Predictions of a model fitted to DFT for materials that may not exist (not first-principles results)

La2MnScS6 (P21/c), at 300 K | ML-r2SCAN | lattice thermal conductivity κ_l in the absence of isotopic disorder 1.8 W/m·K
Li6CaI8 (Fm-3m) | ML-r2SCAN | isotopically pure average lattice thermal conductivity at 300 K (r2SCAN, BTE) 0.7 W/m·K
Sm₂Zr₃MnS₆O₃ (Pnma), at a temperature of 300 K | ML-r²SCAN+U | lattice thermal conductivity κ_l in the absence of isotopic disorder 2.6 W/m·K
Ta₄SbPO₁₄ (C222₁), at a temperature of 300 K | ML-r2SCAN | lattice thermal conductivity κ_l in the absence of isotopic disorder 2.3 W/m·K
Tl4Sr(CO3)2 (Pnnm), at 300 K | ML-r2SCAN | lattice thermal conductivity κ_l in the absence of isotopic disorder 0.6 W/m·K
NbBi12S8O12 (I4/m), at 300 K | ML-r²SCAN+U | lattice thermal conductivity κ_l in the absence of isotopic disorder 1.1 W/m·K
AcF₃ (P6₃/m), at a temperature of 300 K | ML-r²SCAN+rVV10 | lattice thermal conductivity κ_l in the absence of isotopic disorder 5 W/m·K
NaScHf₂S₆ (C2/m) | ML-r2SCAN | isotopically pure average lattice thermal conductivity at 300 K (r2SCAN, BTE) 2.9 W/m·K